# ML estimates for real and hypothetical materials (not calculations)

formula & space group & case & functional & remark & result \\
\hline
Ti12Rh8Au5 & P4mm & - & ML-r²SCAN & - & absorption of a small sphere in water (400 to 700 nm) 11.7 μm²/μm³ \\
Ca₂MnAl₂Ti₃O₁₃ & P2₁/m & - & ML-r²SCAN+U shifted to the HSE06 gap & - & birefringence at long wavelengths 0.098 \\
Mg₄(P₂Te₆)₃ & P1̄ & Sb(Te) & ML-r²SCAN+rVV10 with HSE06 band edges & further charges may be stable & transition level below conduction band (+1/0) 1.00 eV \\
AsH₄RbBr₂ & I4₁/amd & - & ML-r²SCAN+SOC & - & valence spin splitting 0.00 meV \\
C10H10Zn8N2Sn & P-1 & - & ML-r²SCAN+SOC & - & conduction spin splitting coefficient α 0.0000 eV Å \\
Ra₅FeMo₄O₁₅ & P1 & - & ML-r²SCAN+U & - & elastic constant (C44) 74.3 GPa \\
Ca3Ag2Au9 & Immm & - & ML-r²SCAN & - & density 12.1 g/cm³ \\
Ca₂ZnIn₂ & C2/m & - & ML-r²SCAN & - & interband ε2 (5 eV) 4.57 \\
Sr₆Ho₃In₃Ga₄Se₂₁ & P2₁/c & - & ML-r²SCAN+rVV10 and r²SCAN & - & strongest infrared line's intensity 631 km/mol \\
PdSi2 & Cmce & - & ML-r²SCAN & - & vibrational free energy (298 K) 3 meV/atom \\
Sc₂Zn₃Al₃ & Pmmm & - & ML-r²SCAN & - & interband ε2 (0.5 eV) 36.9 \\
Hf₂Re₃SnMo₄C₈ & P1 & - & ML-r²SCAN & - & Young's modulus 406 GPa \\